# A fitted model's guesses for materials that may not exist

formula & symmetry & case & theory & remark & result \\
\hline
Tl$_{2}$TiO$_{5}$ & Pnma, #62 & Al incorporated on the Ti sublattice & ML-hybrid DFT (HSE06) & further charges may be stable & transition level ε(0/−) measured from the VBM 0.82 eV \\
Sm$_{2}$NbAlGa & Pmmm, #47 & - & ML-DFT (r2SCAN) & - & rigidity modulus 40.0 GPa \\